Estimates for ideal, clean interfaces

estimated r2SCAN+rVV10 run on MgCu2-type ZrW2(100) grown on 3C-Ag(100) finished: work of separation = 3.05 J/m²
estimated r2SCAN+rVV10 run on body-centered tetragonal Pa(110) grown on tetragonal Pb2ZrTiO6(100) [perovskite (110)] (remark: this method failed a lab check: work of separation) finished: work of separation = 3.73 J/m²
estimated r2SCAN+rVV10 run on A15 W(111) grown on hexagonal NiAs(10-11) finished: work of separation = 4.38 J/m²
estimated r2SCAN+rVV10 run on rhombohedral CaCN2(01-12) grown on chalcopyrite CaGeN2(001) finished: work of separation = 1.06 J/m²
estimated r2SCAN+rVV10 run on B35 CoSn(0001) grown on trigonal TiSe2(0001) finished: work of separation = 1.33 J/m²
estimated r2SCAN+rVV10 run on hexagonal NbSi2(10-11) grown on trigonal HfTe2(0001) finished: work of separation = 0.73 J/m²
estimated r2SCAN+rVV10 run on MgCu2-type YNi2(110) grown on 3R-CuCrO2(1-102) (remark: this method failed a lab check: work of separation) finished: work of separation = 2.17 J/m²
estimated r2SCAN+rVV10 run on D0a Cu3Al(100) grown on rutile-type RuO2(100) finished: work of separation = 2.65 J/m²
estimated r2SCAN+rVV10 run on Pt(111)/TaSi2(10−11) stack (remark: this method has passed no lab check, and failed one on pairs that react) finished: work of separation = 4.39 J/m²
estimated r2SCAN+rVV10 run on L12-ordered CuAu3(100) grown on tetragonal Hf3Te2(001) finished: work of separation = 1 J/m²
estimated r2SCAN+rVV10 run on orthorhombic VB(010) grown on rhombohedral TlBiTe2(10-14) (remark: this method failed a lab check: work of separation) finished: work of separation = 2.44 J/m²
estimated r2SCAN+rVV10 run on H-phase Ti2AlN(0001) grown on orthorhombic Ni2Si(001) finished: work of separation = 4.95 J/m²
estimated r2SCAN+rVV10 run on orthorhombic perovskite YScO3(100) grown on tetragonal SrMoO4(001) finished: work of separation = 1.2 J/m²
estimated r2SCAN+rVV10 run on Ag(111)/LaOCl(001) stack (remark: this method failed a lab check: a work of adhesion's change between two substrates) finished: work of separation = 0.44 J/m²
estimated r2SCAN+rVV10 run on cubic ScPt(110) grown on tetragonal TaTe4(110) finished: work of separation = 1.4 J/m²
estimated r2SCAN+rVV10 run on Pm-3m ThTe(100) on Fd-3m CoCr2O4(100) (remark: this method failed a lab check: work of separation) finished: work of separation = 4.7 J/m²
estimated r2SCAN+rVV10 run on hexagonal Pt2Si3(10-10) grown on B2 NdCd(100) finished: work of separation = 3.15 J/m²
estimated r2SCAN+rVV10 run on Fm-3m Rh2P(111) on Cmcm AgCuS(001) (remark: this method failed a lab check: work of separation) finished: work of separation = 2.1 J/m²
estimated r2SCAN+rVV10 run on cubic PmPo(100) grown on body-centered cubic V(100) finished: work of separation = 2.11 J/m²
estimated r2SCAN+rVV10 run on P63/mmc Os(10-11) on P42/nmc ZrO2(001) (remark: this method failed a lab check: work of separation) finished: work of separation = 1.92 J/m²
estimated r2SCAN+rVV10 run on B1 NaH(100) grown on tetragonal ZnF2(101) finished: work of separation = 0.77 J/m²
estimated r2SCAN+rVV10 run on monoclinic Nb2Se3(10-1) grown on tetragonal TaP(001) finished: work of separation = 2.75 J/m²
estimated r2SCAN+rVV10 run on Pnnm FeAs2(010) on Pbca HfO2(011) finished: work of separation = 0.67 J/m²
estimated r2SCAN+rVV10 run on P-3m1 Ti2O(0001) on P6/mmm TaB2(10-11) finished: work of separation = 4.65 J/m²
estimated r2SCAN+rVV10 run on P63/mmc Ti(10-11) on Fd-3m SrPd2(100) finished: work of separation = 3.37 J/m²
estimated r2SCAN+rVV10 run on I4/mcm CuAl2(211) on Fm-3m SrS(100) (remark: this method failed a lab check: work of separation) finished: work of separation = 0.87 J/m²
estimated r2SCAN+rVV10 run on cubic ThO2(111) grown on trirutile MgSb2O6(001) finished: work of separation = 1.57 J/m²
estimated r2SCAN+rVV10 run on cubic Ir(111) grown on body-centered cubic Ra(110) finished: work of separation = 2.73 J/m²
estimated r2SCAN+rVV10 run on Cmcm NiB(111) on I-42m Ag2BaGeS4(110) (remark: this method failed a lab check: work of separation) finished: work of separation = 1 J/m²
estimated r2SCAN+rVV10 run on hexagonal Be(0001) grown on orthorhombic NiSi(011) finished: work of separation = 2.6 J/m²
estimated r2SCAN+rVV10 run on TiSi2(010) [Fddd] grown on face-centered cubic Al(110) finished: work of separation = 2.37 J/m²
estimated r2SCAN+rVV10 run on tetragonal WSi2(110) grown on cubic MgAu(111) finished: work of separation = 2.55 J/m²